Estimates for ideal, clean interfaces

According to estimated r2SCAN+rVV10, a P6_3/mmc BN(0001)/R-3m RbLaO2(10-14) junction has a work of separation per unit area of 0.36 J m⁻². At the estimated r2SCAN+rVV10 level, a Fd-3m LaRu2(110)/Immm Ti3B4(001) junction shows a work of separation per unit area of 3.97 J m⁻². At the estimated r2SCAN+rVV10 level, an Ibam SiSe2(110)/F-43m BeSe(110) junction shows a work of separation per unit area of 0.22 J m⁻². At the estimated r2SCAN+rVV10 level, Pm-3m MgPd(110) on P4/mmm TiAl(101) shows a work of separation per unit area of 2.79 J m⁻². According to estimated r2SCAN+rVV10, a Pmmn Cu3Sn(100)/R-3m AgScO2(0001) junction (remark: this method failed a lab check: work of separation) has a work of separation per unit area of 1.9 J m⁻². At the estimated r2SCAN+rVV10 level, an I4/mcm Mo5Ge3(110)/Pbcn AlTaO4(010) junction (remark: this method failed a lab check: work of separation) shows a work of separation per unit area of 1.49 J m⁻². According to estimated r2SCAN+rVV10, a P-3m1 PdTe2(0001)/Fm-3m Pb(111) junction has a work of separation per unit area of 0.89 J m⁻². At the estimated r2SCAN+rVV10 level, Fm-3m CoSi2(110) on R-3m KLaO2(0001) (remark: this method failed a lab check: work of separation) shows a work of separation per unit area of 0.57 J m⁻². According to estimated r2SCAN+rVV10, a Pnma BaI2(100)/P-42_1m BaSe3(001) junction has a work of separation per unit area of 0.57 J m⁻². At the estimated r2SCAN+rVV10 level, the Ti2N(110)/Ce(111) interface (remark: this method has passed no lab check, and failed one on pairs that react) shows an interface separation energy of 2.89 J m⁻². At the estimated r2SCAN+rVV10 level, a P6_3/mmc Zr3Al3C5(0001)/F-43m BeS(111)A junction (remark: this method failed a lab check: work of separation) shows a work of separation per unit area of 2.36 J m⁻². According to estimated r2SCAN+rVV10, a P6/mmm YbSi2(11-20)/P6_422 TaSi2(0001) junction has a work of separation per unit area of 2.44 J m⁻². At the estimated r2SCAN+rVV10 level, P4/mmm FePt(101) on Cmcm LaRh(010) shows a work of separation per unit area of 2.53 J m⁻². According to estimated r2SCAN+rVV10, a Fm-3m LaTe(100)/Pmn2_1 Te2SO7(010) junction (remark: this method failed a lab check: work of separation) has a work of separation per unit area of 0.65 J m⁻². According to estimated r2SCAN+rVV10, a R-3m GaGeTe(0001)/R-3m BaSiF6(11-20) junction has a work of separation per unit area of 0.2 J m⁻². According to estimated r2SCAN+rVV10, Ca(111) on ZrO2(−111) (baddeleyite structure) (remark: this method failed a lab check: a work of adhesion's change between two substrates) has an interface separation energy of 1.31 J m⁻². At the estimated r2SCAN+rVV10 level, a Pm-3m Ti3AlN(100)/I-4 InPS4(100) junction (remark: this method failed a lab check: work of separation) shows a work of separation per unit area of 2.29 J m⁻². According to estimated r2SCAN+rVV10, a R-3c Ga2O3(0001)/R-3m KBiS2(10-14) junction has a work of separation per unit area of 1.05 J m⁻². According to estimated r2SCAN+rVV10, a Fm-3m Ag(100)/P6/mmm YB2(11-20) junction has a work of separation per unit area of 2 J m⁻². At the estimated r2SCAN+rVV10 level, Immm LiC(101) on Pm-3m Ca3SnO(100) shows a work of separation per unit area of 0.89 J m⁻². At the estimated r2SCAN+rVV10 level, a Cmcm ZrSi2(010)/P2_1/c NdS2(010) junction (remark: this method failed a lab check: work of separation) shows a work of separation per unit area of 2.11 J m⁻². At the estimated r2SCAN+rVV10 level, the B-terminated MoB2(0001)/La(001) interface (remark: this method has passed no lab check, and failed one on pairs that react) shows an interface separation energy of 3.8 J m⁻². At the estimated r2SCAN+rVV10 level, an Im-3m Mo(100)/Im-3m W(110) junction shows a work of separation per unit area of 5.66 J m⁻². According to estimated r2SCAN+rVV10, a P6/mmm YCu5(0001)/Fm-3m Ir2P(111) junction has a work of separation per unit area of 3.54 J m⁻². At the estimated r2SCAN+rVV10 level, a R-3m PtCoO2(0001)/I4/mcm CuAl2(101) junction shows a work of separation per unit area of 5.62 J m⁻². At the estimated r2SCAN+rVV10 level, the TiSi-terminated Ti5Si3(0001)/Tl(0001) interface (remark: this method has passed no lab check, and failed one on pairs that react) shows an interface separation energy of 1.42 J m⁻². According to estimated r2SCAN+rVV10, a P6_3/mmc Ta2GaC(0001)/P6_3/mmc MnAs(10-10) junction has a work of separation per unit area of 3.16 J m⁻². At the estimated r2SCAN+rVV10 level, a Pm-3m PrB6(111)/P-3m1 MgAl2C2(0001) junction (remark: this method failed a lab check: work of separation) shows a work of separation per unit area of 1.63 J m⁻². According to estimated r2SCAN+rVV10, the RhSi(001)/Mo(110) interface (remark: this method has passed no lab check, and failed one on pairs that react) has an interface separation energy of 4.16 J m⁻². According to estimated r2SCAN+rVV10, the ZnO(11−20)/Sb(0001) interface (remark: this method failed a lab check: a work of adhesion's change between two substrates) has an interface separation energy of 0.55 J m⁻². At the estimated r2SCAN+rVV10 level, a P-3m1 Ta2C(0001)/P6_3/mmc Cd(10-11) junction shows a work of separation per unit area of 3.16 J m⁻². At the estimated r2SCAN+rVV10 level, a P6_3mc BeO(11-20)/P4/nmm BaHBr(001) junction shows a work of separation per unit area of 0.36 J m⁻².